Estimates for ideal, clean interfaces

We ran surrogate r2SCAN+rVV10 on Au(110)/HfSi₂(010) and found that its work of separation is 3.06 J/m².
When CuAl(001)/BaMg₂Sb₂(0001) is calculated with surrogate r2SCAN+rVV10 (remark: this method failed a lab check: work of separation), the work of separation is 1.5 J/m².
When PtAl(100)/ZrPtGe(001) is calculated with surrogate r2SCAN+rVV10, the work of separation is 2.75 J/m².
When Co₂MnGe(111)/Cs₂SnCl₆(110) is calculated with surrogate r2SCAN+rVV10 (remark: this method failed a lab check: work of separation), the work of separation is 1.11 J/m².
We ran surrogate r2SCAN+rVV10 on HfB₂(10-11)/SrMg(100) and found that its work of separation is 2.2 J/m².
We ran surrogate r2SCAN+rVV10 on CoPt(001)/PbF₄(001) (remark: this method failed a lab check: work of separation) and found that its work of separation is 2.6 J/m².
When Immm Nb3B4(001) on Pm-3m TmAu(100) is calculated with surrogate r2SCAN+rVV10, the work of separation is 3.39 J/m².
We ran surrogate r2SCAN+rVV10 on Ca(111) on TaN-ended TaN(11−21) (ε-TaN type) (remark: this method has passed no lab check, and failed one on pairs that react) and found that its work of separation is 2.22 J/m².
When Na(110) on scheelite-type PbWO₄(001) is calculated with surrogate r2SCAN+rVV10 (remark: this method failed a lab check: a work of adhesion's change between two substrates), the work of separation is 0.8 J/m².
We ran surrogate r2SCAN+rVV10 on BaTe₂(101)/TbPO₄(100) and found that its work of separation is 0.69 J/m².
We ran surrogate r2SCAN+rVV10 on Fm-3m ScB12(100) on P4/mbm Hf3Ge2(100) and found that its work of separation is 4.36 J/m².
When ZrTe₃(001)/TaSe₃(001) is calculated with surrogate r2SCAN+rVV10, the work of separation is 0.28 J/m².
We ran surrogate r2SCAN+rVV10 on Na(110)/Ir₃Ge₇(110) and found that its work of separation is 1.54 J/m².
When PtCoO₂(01-12)/RuAl(100) is calculated with surrogate r2SCAN+rVV10, the work of separation is 3.27 J/m².
We ran surrogate r2SCAN+rVV10 on TbHg(111)/YPtSb(110) (remark: this method failed a lab check: work of separation) and found that its work of separation is 2.09 J/m².
We ran surrogate r2SCAN+rVV10 on Cmcm ZrSi(010) on Cmc21 Bi2SiO5(100) (remark: this method failed a lab check: work of separation) and found that its work of separation is 2.35 J/m².
We ran surrogate r2SCAN+rVV10 on ZnTe(100)/KGa₃(112) and found that its work of separation is 0.77 J/m².
We ran surrogate r2SCAN+rVV10 on Fd-3m Ti2C(100) on Pmmn TaNi3(010) and found that its work of separation is 5.12 J/m².
We ran surrogate r2SCAN+rVV10 on Rh(111) on orthorhombic perovskite-type LaScO₃(010) (remark: this method failed a lab check: a work of adhesion's change between two substrates) and found that its work of separation is 1.58 J/m².
We ran surrogate r2SCAN+rVV10 on V₃B₄(112)/PrOCl(001) (remark: this method failed a lab check: work of separation) and found that its work of separation is 0.51 J/m².
When Pb(001) on Ti-ended aluminium diboride-type TiB₂(0001) is calculated with surrogate r2SCAN+rVV10 (remark: this method has passed no lab check, and failed one on pairs that react), the work of separation is 2.75 J/m².
We ran surrogate r2SCAN+rVV10 on R-3m HgIn(01-12) on P4/mbm V3B2(100) and found that its work of separation is 2.61 J/m².
We ran surrogate r2SCAN+rVV10 on ScPd₃(100)/Gd₃BiO₃(100) (remark: this method failed a lab check: work of separation) and found that its work of separation is 2.23 J/m².
When Pd₄S(110)/Ta₃N₅(001) is calculated with surrogate r2SCAN+rVV10 (remark: this method failed a lab check: work of separation), the work of separation is 2.35 J/m².